Estimated by a model fitted to DFT

monoclinic HfO2, nearest-neighbour configuration of a single F interstitial and Cu at an interstitial site
functional: ML-predicted HSE06
binding energy (positive if they attract) (Fermi level at the host's own trapped hole's level): -0.32 eV